# Estimates from a network trained on simulations for real and hypothetical materials

[ML-DFT-r2SCAN] Sr4(CN2)N2 (Pnma): static permittivity = 17.4